# A fitted model's guesses for possibly hypothetical materials (not calculations)

Formula & Functional & Remark & Electron barrier [eV] \\
\hline
P-42$_1$m BaSe$_3$(100) with a Fm-3m Ag(100) overlayer, lattice match 3 & ML-r2SCAN+rVV10 with HSE06 band edges & this method failed a lab check & 0.7 \\
P4/mmm TiAl(001) on Pm-3m BaSnO3(110), fit 2 & ML-r2SCAN+rVV10 with HSE06 band edges & this method failed a lab check & -0.8 \\